Calculated results with some random noise added

Si (elemental silicon), silicon self-interstitial complexed with substitutional gold
functional: approximate HSE06
remark: Au_Si–Si_i(+1) has rearranged away from the named sites
binding energy (positive if they attract) (Fermi level at mid-gap): 3.32 eV

4H-SiC (space group P63mc), B on Si's site next to Mg on Si's site
functional: approximate HSE06
remark: B_Si–Mg_Si can rearrange into a lower defect
transition level above valence band (-1/-2): 0.77 eV

monoclinic HfZrO<sub>4</sub> (hafnium zirconate) (space group Pc), hafnium-site gallium complexed with zirconium-site aluminum, ordered mixed crystal
functional: approximate HSE06
remark: the host may rearrange around Al_Zr–Ga_Hf(0)
transition level above valence band (0/-2): 1.39 eV

InGaZnO4 (space group P2/m), vacancy of Ga next to a vacancy of O, an ordered alloy
functional: approximate HSE06
transition level above valence band (0/-1): 1.23 eV

monoclinic ZrO2 (space group P21/c), Ge on Zr's site next to a vacancy of Zr
functional: approximate HSE06
remark: Ge_Zr–v_Zr(-4) may not be converged; Ge_Zr–v_Zr(-6) may not be converged
transition level above valence band (-4/-6): 4.42 eV

AlN (aluminium nitride), nitrogen-site sulfur complexed with aluminum-site lithium
functional: approximate HSE06
binding energy (positive if they attract) (Li_Al(-1) + S_N(+1) → Li_Al–S_N(0)): 1.1 eV

beta-trisilicon tetranitride (space group P6<sub>3</sub>/m), interstitial hydrogen complexed with antisite silicon on the nitrogen sublattice
functional: approximate HSE06
transition level above valence band (+2/0): 1.42 eV

α-aluminium oxide (space group R-3c), interstitial hydrogen complexed with interstitial hydrogen
functional: approximate HSE06
remark: a lower state of H_i–H_i(+3) may be missing
binding energy (positive if they attract) (Fermi level at the valence band's top): 0.69 eV

Ru (space group P63/mmc), F migration by the interstitial mechanism, hcp
functional: approximate r²SCAN
migration barrier (along [0 0 1]): 0.59 eV

orthorhombic HfO<sub>2</sub> (hafnium dioxide) (space group Pca2<sub>1</sub>), hafnium-site yttrium complexed with hafnium-site yttrium
functional: approximate HSE06
binding energy (positive if they attract) (Fermi level at mid-gap): -0.23 eV

2H-WS2 (space group P63/mmc), Cl on S's site next to N on S's site
functional: approximate HSE06
binding energy (positive if they attract) (between neutral defects): 1.81 eV

bixbyite scandium(III) oxide, scandium-site silicon complexed with oxygen-site fluorine
functional: approximate HSE06
binding energy (positive if they attract) (F_O(-1) + Si_Sc(-1) → F_O–Si_Sc(-2)): 0.93 eV

h-BN (space group P63/mmc), Al on B's site next to a vacancy of N
functional: approximate HSE06
remark: Al_B–v_N(-1) has rearranged away from the named sites
transition level below conduction band (0/-1): 2 eV

HfSiO4 (space group I41/amd), N on O's site next to Si on Hf's site
functional: approximate HSE06
remark: N_O–Si_Hf(+5) may not be converged; N_O–Si_Hf(+4) may not be converged
transition level above valence band (+5/+4): 0.86 eV

ZnSe (zinc(II) selenide), silicon interstitial migration, neutral charge state
functional: approximate r²SCAN
migration barrier (in all three dimensions): 0.63 eV

Nb (niobium metal), V<sub>Nb</sub>-mediated Co<sub>Nb</sub> diffusion
functional: approximate r²SCAN
migration barrier (in all three dimensions): 1.42 eV

A-type lanthanum(III) oxide, lanthanum-site hafnium complexed with lanthanum-site germanium
functional: approximate HSE06
remark: the host may rearrange around Ge_La–Hf_La(0); the host may rearrange around Ge_La–Hf_La(-2)
transition level above valence band (0/-2): 4.22 eV

α-quartz silicon dioxide (space group P3<sub>2</sub>21), silicon-site carbon complexed with silicon-site carbon
functional: approximate HSE06
remark: C_Si–C_Si(0) may not be converged
transition level above valence band (+1/0): 2.7 eV

GaAs (gallium(III) arsenide), gallium-site magnesium complexed with gallium-site boron
functional: approximate HSE06
binding energy (positive if they attract) (between neutral defects): 0.03 eV

Cu2O (space group Pn-3m), Ni migration by the interstitial mechanism, cuprite, charge 0
functional: approximate r²SCAN
remark: At the highest saddle the closed shell isn't the lowest electronic state
migration barrier (in all three dimensions): 0.77 eV

Ge (germanium), interstitial lithium complexed with substitutional gallium
functional: approximate HSE06
binding energy (positive if they attract) (Fermi level at mid-gap): 0.55 eV

zinc-blende boron monoarsenide (space group F-43m), tin interstitial migration, 2+ charge state
functional: approximate r²SCAN
remark: r2SCAN's barrier changed by +1.13 eV from the smaller supercell to the larger, so it may not be converged in the cell's size; In r2SCAN the search met a form with two or more host atoms on other elements' sites, 2.9 eV under the path's top
migration barrier (in all three dimensions): 3.39 eV

rutile titania (space group P4<sub>2</sub>/mnm), lithium interstitial migration, 1+ charge state
functional: approximate r²SCAN
remark: The lowest form's or the saddle's largest moves, in the smaller cell and then in HSE06, add up to over 0.8 Å, so HSE06's value is less sure
migration barrier (along [0 0 1]): 0.2 eV

WC-type tantalum mononitride (space group P-6m2), V<sub>N</sub>-mediated S<sub>N</sub> diffusion
functional: approximate r²SCAN
migration barrier (within the (0 0 1) plane): 5.26 eV